At the ML-DFT-r2SCAN level, DyGa3Ge5 [P-1] shows a maximum ρλ over the transport axes of 97 ×10⁻¹⁶ Ω m².
According to ML-DFT-r2SCAN, B2 ErAu has an unscreened Drude plasma frequency ħω_p of 5.91 eV.
According to ML-DFT-r2SCAN, tetragonal LaRu2Fe2B [P4/mmm, tetragonal] has a volume per atom of 15.0 Å^3/atom.
According to ML-r²SCAN+rVV10, orthorhombic C8H4N4O2Pb [C2221, orthorhombic] has a theoretical density of 2.97 g/cm^3.
According to ML-DFT-r2SCAN, trigonal K2In3Hg5O5 [P-3, trigonal] has an E_coh of 2.73 eV/atom.
According to ML-DFT-r2SCAN, SrY2Ir9 [P21] has a theoretical density of 15.6 g/cm^3.
At the ML-DFT-r2SCAN level, orthorhombic Y2Ga4Fe6Co3Pd [Amm2, orthorhombic] shows a ratio of bulk to shear moduli (K/G) of 2.28.
According to ML-r²SCAN+rVV10, triclinic C8H12I4Se [P-1, triclinic] has a conduction-band density-of-states effective mass of 4.5 m₀.
According to ML-DFT-r2SCAN, SrSnF4 [Amm2] has a bandgap (r2SCAN, SOC not included) of 3.66 eV.
At the ML-DFT-r2SCAN level, trigonal CaIr3Au2 [P-3, trigonal] shows a small-sphere absorption in water over the 700–1350 nm range of 3.46 μm²/μm³.
At the ML-r²SCAN shifted to the HSE06 gap with spin–orbit coupling level, Cs2SnCl4 [I4/mmm] shows a refractive index nc at 589 nm of 1.96.
According to ML-r²SCAN+rVV10, tetragonal Ca6Sb3As [P-42m, tetragonal] has an estimated band gap volume deformation potential of 0.80 eV.
At the ML-DFT-r2SCAN level, hexagonal DyGaIn [P-62m, hexagonal] shows a Debye temperature (ΘD) of 259 K.
At the ML-r²SCAN+U level, Fe3O2Cl4 [Cmmm] shows a me* along c of 14.6 m₀.
According to ML-r²SCAN+rVV10, MgCdSnSe4 [I-4] has a vib. free energy (100 K) of 20.5 meV/atom.
According to ML-r²SCAN+U shifted to the HSE06 gap, rhombohedral Ti4Ni(AsO4)6 [R-3, rhombohedral] has a refractive index at 589 nm (E ⊥ c) of 1.94.
At the ML-r²SCAN+rVV10 level, the neutral V_Ta defect in monoclinic TaAsNCl7 [P21/c, monoclinic] (Ta-rich conditions) shows a formation energy of the unrelaxed defect of 15.1 eV.
At the ML-DFT-r2SCAN level, monoclinic NiPd3Mn [C2/m, monoclinic] shows a transport spin polarization of 57 %.
According to ML-r²SCAN+rVV10 shifted to the HSE06 gap, orthorhombic Na5TlF8 [Immm, orthorhombic] has an Abbe coefficient of 54.2.
According to ML-DFT-r2SCAN, tetragonal SiRh8 [I4/mmm, tetragonal] has a C11 of 460 GPa.
According to ML-DFT-r2SCAN, the orthorhombic CaMoSN2(010) surface [Pmc21, orthorhombic] has a direction-averaged surface stress (tensile positive) of 0.46 N/m.
According to ML-DFT-r2SCAN, orthorhombic YHf9InCu2C2 [Cmcm, orthorhombic] has a wavelength of the reflectance dip of 454 nm.
At the ML-r²SCAN+rVV10 level, GaSc2As3 [Cc] shows a cV(298 K) of 0.367 J/(g K).
At the ML-r²SCAN+rVV10 level, Ba3Y2Ge2Te4 [R3m] shows a DOS at the Fermi level of 0.161 per eV per atom.
At the ML-DFT-r2SCAN level, Si5C4 [P-1] shows an E_coh of 6.08 eV/atom.
According to ML-DFT-r2SCAN, cubic Ta6Rh6C [Fd-3m, cubic] has an inverse volume compressibility of 269 GPa.
According to ML-r²SCAN+rVV10, non-crystalline Hf-In-O (cation ratio Hf:In = 66:34) (remark: a learned potential made the glass) has an average cation coordination number of 6.12.
At the ML-DFT-r2SCAN level, orthorhombic La6In5Ge [Cmmm, orthorhombic] shows a ρλ product along the best axis of 25.7 ×10⁻¹⁶ Ω m².
At the ML-r²SCAN+U level, the rhombohedral Na3TaCr4Ge2O14(10-10) surface [R-3, rhombohedral] shows an estimated surface electronic gap of 1.76 eV.
At the ML-DFT-r2SCAN level, orthorhombic Na3MoO3N [Pmn21, orthorhombic] shows an IR intensity of the most intense mode of 1012 km/mol.
According to ML-DFT-r2SCAN, Rh2GaAu3 [P4/mmm] has a theoretical density of 15.4 g/cm^3.
According to ML-DFT-r2SCAN, orthorhombic LaScAl2SnBi [Pmmm, orthorhombic] has a C13 of 42 GPa.